Within ML-r2SCAN+rVV10, B1 HoS(100) on top of orthorhombic perovskite KNbO<sub>3</sub>(010), coincidence cell 4 is found to have an interface dipole of -1.67 eV.
P6/mmm HfB2(10-11) on Fm-3m K2PdCl6(111) was studied in ML-r2SCAN+rVV10, where its interface dipole equals -1.51 eV.
a cubic CaO (100)/rhombohedral LiCoO2 (10-14) stack, fit 2 was studied in ML-r2SCAN+rVV10, where its interface dipole equals -1.43 eV.
cubic Si(111) on top of trigonal AlPO<sub>4</sub>(0001) was studied in ML-r2SCAN+rVV10, where its interface dipole equals -0.76 eV.
Within ML-r2SCAN+rVV10, normal spinel MgIn<sub>2</sub>S<sub>4</sub>(100) on top of orthorhombic perovskite YScO<sub>3</sub>(110) is found to have an interface dipole of 2.03 eV.
Within ML-r2SCAN+rVV10, monoclinic ZrO<sub>2</sub>(110) on top of B1 MgO(100) is found to have an interface dipole of 0.47 eV.
cubic KBr(100) on top of B3 BeTe(100) was studied in ML-r2SCAN+rVV10, where its interface dipole equals -2.30 eV.
Within ML-r2SCAN+rVV10, trigonal SnSe<sub>2</sub>(0001) on top of monoclinic Al<sub>2</sub>O<sub>3</sub>(100) is found to have an interface dipole of -0.06 eV.
Within ML-r2SCAN+rVV10, rhombohedral Ba<sub>3</sub>W<sub>2</sub>O<sub>9</sub>(01-12) on top of hexagonal CdSe(10-10) is found to have an interface dipole of -1.04 eV.
Within ML-r2SCAN+rVV10, NaCl-type KH(110) on top of orthorhombic PbBr<sub>2</sub>(001), coincidence cell 2 is found to have an interface dipole of -1.90 eV.
Within ML-r2SCAN+rVV10, R-3m Cs2O(0001) on Ia-3 La2O3(110) is found to have an interface dipole of -1.02 eV.
Within ML-r2SCAN+rVV10, cubic ZnSe(100) on top of tetragonal Ca<sub>4</sub>Sb<sub>2</sub>O(001), coincidence cell 2 is found to have an interface dipole of 0.86 eV.
Within ML-r2SCAN+rVV10, tetragonal MgF<sub>2</sub>(100) on top of sillenite-type Bi<sub>12</sub>SiO<sub>20</sub>(110) is found to have an interface dipole of 1.29 eV.
Within ML-r2SCAN+rVV10, I4/mmm ZrAl3(101) on Cmcm Ta3N5(110) is found to have an interface dipole of 0.17 eV.
tetragonal AlInAs<sub>2</sub>(001) [zincblende (100)] on top of cubic ZnS(110) was studied in ML-r2SCAN+rVV10, where its interface dipole equals -0.58 eV.
I4/mmm TiAl3(112) on R-3 ZnPtF6(01-12) was studied in ML-r2SCAN+rVV10, where its interface dipole equals -2.79 eV.